{"compound": "amorphous carbon-hydrogen (59 at.% C and 41 at.% H, density 1.779 g/cm³)", "method": "ML-r²SCAN+rVV10", "remark": "a learned potential made the glass", "per-atom formation energy [eV per atom]": 0.2}
{"compound": "amorphous In78Zn18Ga4 oxide", "method": "ML-r²SCAN+rVV10", "remark": "a learned potential made the glass", "per-atom formation energy [eV per atom]": -1.7}
{"compound": "amorphous Al0.38Si0.32Hf0.16Ti0.14O1.81", "method": "ML-r²SCAN+rVV10", "remark": "a learned potential made the glass", "per-atom formation energy [eV per atom]": -3.2}
{"compound": "amorphous Ta66La30Cu4 oxynitride with 8% N", "method": "ML-r²SCAN+rVV10", "remark": "a learned potential made the glass", "per-atom formation energy [eV per atom]": -3.1}
{"compound": "amorphous Zr0.77P0.15Cr0.08", "method": "ML-r²SCAN", "remark": "a learned potential made the glass", "per-atom formation energy [eV per atom]": -0.3}
{"compound": "amorphous Si0.44Mg0.32Ti0.24O1.68", "method": "ML-r²SCAN+rVV10", "remark": "a learned potential made the glass", "per-atom formation energy [eV per atom]": -3.1}
{"compound": "amorphous Zr0.57Ga0.43O1.78", "method": "ML-r²SCAN+rVV10", "remark": "a learned potential made the glass", "per-atom formation energy [eV per atom]": -3.0}
{"compound": "amorphous C0.63B0.37 (density 3.122 g/cm³)", "method": "ML-r²SCAN+rVV10", "remark": "a learned potential made the glass", "per-atom formation energy [eV per atom]": 0.5}
{"compound": "amorphous Hf78Sr22 oxynitride with 15% N", "method": "ML-r²SCAN+rVV10", "remark": "a learned potential made the glass", "per-atom formation energy [eV per atom]": -3.3}
{"compound": "amorphous Se0.86Lu0.09Ga0.05", "method": "ML-r²SCAN+rVV10", "remark": "a learned potential made the glass", "per-atom formation energy [eV per atom]": -0.3}
{"compound": "amorphous Te0.61Sc0.31Ga0.08", "method": "ML-r²SCAN+rVV10", "remark": "a learned potential made the glass", "per-atom formation energy [eV per atom]": -0.8}
{"compound": "amorphous B0.55Si0.39O0.06 (density 2.454 g/cm³)", "method": "ML-r²SCAN+rVV10", "remark": "a learned potential made the glass", "per-atom formation energy [eV per atom]": 0.1}
{"compound": "amorphous Te0.51Ag0.28Nb0.21", "method": "ML-r²SCAN+rVV10", "remark": "a learned potential made the glass", "per-atom formation energy [eV per atom]": -0.1}
{"compound": "amorphous Zr-Nb (20 at.% Nb, balance Zr)", "method": "ML-r²SCAN", "remark": "a learned potential made the glass", "per-atom formation energy [eV per atom]": 0.2}
{"compound": "amorphous Zr0.66K0.22P0.12O1.73", "method": "ML-r²SCAN+rVV10", "remark": "a learned potential made the glass", "per-atom formation energy [eV per atom]": -3.3}
{"compound": "amorphous yttrium silicon titanium oxynitride (Si/(Y+Si+Ti) = 0.42, Ti/(Y+Si+Ti) = 0.09, N/(N+O) = 0.08)", "method": "ML-r²SCAN+rVV10", "remark": "a learned potential made the glass", "per-atom formation energy [eV per atom]": -3.3}
{"compound": "amorphous Fe66W34 oxide", "method": "ML-r²SCAN+rVV10", "remark": "a learned potential made the glass", "per-atom formation energy [eV per atom]": -2.1}
{"compound": "amorphous Hf0.65Si0.17Sc0.13Ga0.05O1.91", "method": "ML-r²SCAN+rVV10", "remark": "a learned potential made the glass", "per-atom formation energy [eV per atom]": -3.5}
{"compound": "amorphous Zr0.7Ta0.22Ba0.08O2.03", "method": "ML-r²SCAN+rVV10", "remark": "a learned potential made the glass", "per-atom formation energy [eV per atom]": -3.5}
{"compound": "amorphous Sn0.53La0.25W0.11In0.11O1.93", "method": "ML-r²SCAN+rVV10", "remark": "a learned potential made the glass", "per-atom formation energy [eV per atom]": -2.3}
{"compound": "amorphous Al51Pb49 oxynitride with 31% N", "method": "ML-r²SCAN+rVV10", "remark": "a learned potential made the glass", "per-atom formation energy [eV per atom]": -1.9}
{"compound": "amorphous Ti0.61H0.39 (density 1.469 g/cm³)", "method": "ML-r²SCAN+rVV10", "remark": "a learned potential made the glass", "per-atom formation energy [eV per atom]": -0.3}
{"compound": "amorphous hafnium tantalum oxynitride (Ta/(Hf+Ta) = 0.37, N/(N+O) = 0.17)", "method": "ML-r²SCAN+rVV10", "remark": "a learned potential made the glass", "per-atom formation energy [eV per atom]": -3.1}
{"compound": "amorphous Sn0.64Mg0.2W0.16O1.96", "method": "ML-r²SCAN+rVV10", "remark": "a learned potential made the glass", "per-atom formation energy [eV per atom]": -2.0}
{"compound": "amorphous Nb0.87Al0.09N0.04 (density 2.926 g/cm³)", "method": "ML-r²SCAN+rVV10", "remark": "a learned potential made the glass", "per-atom formation energy [eV per atom]": 0.2}
{"compound": "amorphous silicon zirconium oxynitride (Zr/(Si+Zr) = 0.18, N/(N+O) = 0.77)", "method": "ML-r²SCAN+rVV10", "remark": "a learned potential made the glass", "per-atom formation energy [eV per atom]": -1.6}
{"compound": "amorphous In0.84Ga0.08W0.08O1.62", "method": "ML-r²SCAN+rVV10", "remark": "a learned potential made the glass", "per-atom formation energy [eV per atom]": -1.9}
{"compound": "amorphous Zr0.78H0.13B0.09 (density 2.284 g/cm³)", "method": "ML-r²SCAN+rVV10", "remark": "a learned potential made the glass", "per-atom formation energy [eV per atom]": 0.0}
{"compound": "amorphous Fe0.81Si0.08P0.06B0.05", "method": "ML-r²SCAN", "remark": "a learned potential made the glass", "per-atom formation energy [eV per atom]": 0.0}
{"compound": "amorphous Fe0.58Hf0.23Co0.11Pt0.08", "method": "ML-r²SCAN", "remark": "a learned potential made the glass", "per-atom formation energy [eV per atom]": -0.1}
{"compound": "amorphous La0.58Mg0.42O1.29", "method": "ML-r²SCAN+rVV10", "remark": "a learned potential made the glass", "per-atom formation energy [eV per atom]": -3.3}
{"compound": "amorphous Sn0.58Si0.3Y0.08Nb0.04O1.98", "method": "ML-r²SCAN+rVV10", "remark": "a learned potential made the glass", "per-atom formation energy [eV per atom]": -2.3}